Estimates for ideal, clean interfaces

Calculations on Sc(0001) on B-ended TaB2(0001) (aluminium diboride structure) with surrogate r2SCAN+rVV10 (remark: this method has passed no lab check, and failed one on pairs that react) yield an interfacial cleavage energy of 5.28 J/m².